Q: What does ML-r2SCAN+rVV10 give for Fm-3m Au(111) on I-42d CuInSe2(101) (remark: this method failed a lab check)?
A: The work of separation is 1.01 J/m².

Task: estimate the ML model of the study of a defect (r2SCAN, against HSE06's band edges) result for the point defect Fe(Zn) in MgZnO2 [P3m1] (remark: further charges may be stable).
Answer: defect's formation energy in mid-gap, under the growth that favours it -0.26 eV

Q: What does ML-r2SCAN with HSE06 band edges give for the point defect Vac(Am) in AmTeO5 [P-1] (remark: further charges may be stable)?
A: The transition level above valence band (+1/0) is 0.89 eV.

Q: What does ML-DFT-HSE06 give for Mg6GeO8 [C2/c] (remark: without LO-TO splitting)?
A: The highest zone-center phonon is 662 cm⁻¹.

Task: estimate the ML-DFT-r2SCAN result for Y3Ni2TcAl3 [P-62m].
Answer: formation energy -0.47 eV per atom

Task: estimate the ML-DFT-HSE06 result for RbSiH3 [P21/m].
Answer: estimated band gap 2.87 eV

Task: estimate the ML-r2SCAN+rVV10 result for GeTe (2L) (remark: this method failed a lab check).
Answer: work of separation 0.343 J/m²

Q: What does ML-DFT-r2SCAN give for Fe5Ga4(210) [I4/mmm]?
A: The work function is 4.43 eV.